# Output of a DFT surrogate for real and hypothetical materials (not calculations)

We ran ML-DFT (r2SCAN) on Cu₂MgZr₂ (Immm) and found that its average interband contribution to Im(ε) in the 800–2500 nm range is 39.8.
When Ni₂Ta (Fd-3m) is calculated with ML-DFT (r2SCAN), the average interband contribution to Im(ε) in the 800–2500 nm range is 65.5.
We ran ML-DFT (r2SCAN) on GaIn₅La₂ (Amm2) and found that its average interband contribution to Im(ε) in the 800–2500 nm range is 54.5.
We ran ML-DFT (r2SCAN) on Ra2MnH6 (Fm-3m) and found that its average interband contribution to Im(ε) in the 800–2500 nm range is 0.1.
When Ag₈C₃Ga₂ (C2/m) is calculated with ML-DFT (r2SCAN), the average interband contribution to Im(ε) in the 800–2500 nm range is 38.8.
We ran ML-DFT (r2SCAN) on Br₄Ho₃Ni₄ (Immm) and found that its average interband contribution to Im(ε) in the 800–2500 nm range is 8.9.
We ran ML-DFT (r2SCAN) on Ag₅S₃Te₁₆Y₁₂ (P2/m) and found that its average interband contribution to Im(ε) in the 800–2500 nm range is 1.1.
When AuCaGe (P6₃/mmc) is calculated with ML-DFT (r2SCAN), the average interband contribution to Im(ε) in the 800–2500 nm range is 11.6.